SrPd2Ga3 (space group P3121), (10-10) surface plane | ML-RPBE | E_ads(C) from RPBE: 3.30 eV
CsKNaBP2 (space group P4/nmm), (001) surface | an ML model of the study of adsorption in HSE06 (starting from r²SCAN+rVV10's structures) | H adsorption energy (HSE06): 0.82 eV